Surrogate-model predictions

cubic LaPt$_{2}$(110) on hexagonal RhTe(10-10) by ML-estimated r2SCAN+rVV10 => work of separation (WoS) 2 J m-2
tetragonal MgH$_{2}$(101) on TiO$_{2}$(101) (P4$_{2}$/mnm) by ML-estimated r2SCAN+rVV10 => work of separation (WoS) 2.2 J m-2
P-6m2 NbN(10-11) on Fddd RuAl2(111) by ML-estimated r2SCAN+rVV10 (remark: this method failed a lab check: work of separation) => work of separation (WoS) 3.4 J m-2
tetragonal WB(001) on hexagonal Nb$_{3}$S$_{4}$(10-10) by ML-estimated r2SCAN+rVV10 => work of separation (WoS) 2.1 J m-2
tetragonal Ti$_{5}$Se$_{4}$(100) on cubic LiZnN(110) by ML-estimated r2SCAN+rVV10 (remark: this method failed a lab check: work of separation) => work of separation (WoS) 1.2 J m-2
orthorhombic CuSbS$_{2}$(100) on monoclinic AlNbO$_{4}$(20-1) by ML-estimated r2SCAN+rVV10 => work of separation (WoS) 0.5 J m-2
cubic PdCu$_{3}$(110) on trigonal PtTe$_{2}$(0001) by ML-estimated r2SCAN+rVV10 => work of separation (WoS) 1.7 J m-2
Cmcm NiB(010) on Fd-3m Ti2C(100) by ML-estimated r2SCAN+rVV10 => work of separation (WoS) 4.5 J m-2
P63/mmc V2GaC(10-10) on P4/nmm BaHCl(001) by ML-estimated r2SCAN+rVV10 (remark: this method failed a lab check: work of separation) => work of separation (WoS) 0.4 J m-2
cubic PbS(100) on cubic CdTe(100) by ML-estimated r2SCAN+rVV10 => work of separation (WoS) 0.4 J m-2
C2/c CaAl4O7(100) on C2/c SrAl4O7(100) by ML-estimated r2SCAN+rVV10 => work of separation (WoS) 2.4 J m-2
Pm-3m YZn(100) on Pm-3m NiAl(110) by ML-estimated r2SCAN+rVV10 => work of separation (WoS) 2.8 J m-2